Estimates from a network trained on simulations for materials that may not exist (not calculations).

[ML-r²SCAN] ZnAu intermetallic in No. 123, neutral Au vacancy (V(Au)), Au-rich limit: defect formation energy = 0.5 eV
[ML-r2SCAN+rVV10] K2Pd2Sn intermetallic in No. 71, neutral Sn vacancy (V(Sn)), Sn-rich limit: defect formation energy = 2.2 eV
[ML-r²SCAN] CuNiTeS in Pmna, neutral Cu vacancy, Cu-rich: defect formation energy = 0.8 eV
[ML-r²SCAN] ThPa3Ge12S6O2 in No. 10, neutral S vacancy (V(S)), S-rich limit: defect formation energy = 3.6 eV